Rough figures, taken from calculations and perturbed at random

approximate HSE06 predicts that the H_i defect directly beside Sn substituting for Ga in β-Ga2O3 has a transition level above valence band (+2/0) of 3.99 eV.